amorphous Ga71Zr21Si8 oxide was studied in ML-r2SCAN with HSE06's shift (remark: a learned potential made the glass; this method failed a lab check), where its predicted Tauc band gap equals 4.4 eV.